A fitted model's guesses for known or invented materials (not simulated directly).

ML-r2SCAN run on trigonal LiAlW2O8 [P-3m1, trigonal] finished: electronic permittivity by r2SCAN = 3.01